Formula	Space group	Case	Functional	Result
Ba2BeFeGe2O8	No. 115	300 K	ML-r2SCAN+U	isotopically pure lattice thermal conductivity 2.48 W/(m K)
B2Sn2O7	No. 15	300 K	ML-r2SCAN+U	isotopically pure lattice thermal conductivity 9.3 W/(m K)
Sr2Mg3S5	Pmn21	temperature: 300	ML-r2SCAN+rVV10	mean lattice thermal conductivity with one isotope of each element at 300 K by the Boltzmann equation in r2SCAN 2.22 W/(m K)
SrAcTcN4	No. 11	300 K	ML-r²SCAN	isotopically pure lattice thermal conductivity 2.29 W/(m K)
AgMgInTe3	No. 20	temperature: 300	ML-r2SCAN+rVV10	mean lattice thermal conductivity with one isotope of each element at 300 K by the Boltzmann equation in r2SCAN 1.63 W/(m K)
MgZnTeS	No. 160	-	ML-r²SCAN	mean lattice thermal conductivity with one isotope of each element at 300 K by the Boltzmann equation in r2SCAN 15.7 W/(m K)
Cs2SrCd2O4	C2/m	temperature: 300	ML-r²SCAN	mean lattice thermal conductivity with one isotope of each element at 300 K by the Boltzmann equation in r2SCAN 1.60 W/(m K)
ZnFe2Se3	No. 62	300 K	ML-r²SCAN	isotopically pure lattice thermal conductivity 6.2 W/(m K)